The (0001) surface of Sc6SnTe10 (space group R-3m) (from the bulk band edges) was studied in ML-r²SCAN+rVV10, where its ionisation energy equals 4.8 eV.
Within ML-DFT-HSE06, the (031) surface of Sr2SiO4 (space group Pnma) (from the bulk band edges) is found to have an ionisation energy of 6.1 eV.
A (001)-oriented surface of iron bismuth sulfide FeBi<sub>2</sub>S<sub>4</sub> (space group Pnma) (from the bulk band edges) was studied in ML-DFT-HSE06, where its ionisation energy equals 5.9 eV.
Within ML-DFT-HSE06, a (10-2)-oriented surface of AsPSe<sub>3</sub> (space group P2<sub>1</sub>/c) (from the bulk band edges) is found to have an ionisation energy of 5.9 eV.
Within ML-DFT-HSE06, a (1-11)-oriented surface of copper osmium fluoride CuOsF<sub>6</sub> (space group P-1) (from the bulk band edges) is found to have an ionisation energy of 8.1 eV.
A (010)-oriented surface of BaGeO<sub>3</sub> (space group Cmcm) (from the bulk band edges) was studied in ML-DFT-r2SCAN, where its ionisation energy equals 4.8 eV.
A (101)-oriented surface of B<sub>2</sub>CrO<sub>6</sub> (space group I-42m) (from the bulk band edges) was studied in ML-DFT-r2SCAN, where its ionisation energy equals 8.5 eV.
A (001)-oriented surface of Al<sub>2</sub>Cd<sub>3</sub>O<sub>6</sub> (space group Pnnm) (from the bulk band edges) was studied in ML-DFT-r2SCAN, where its ionisation energy equals 5.8 eV.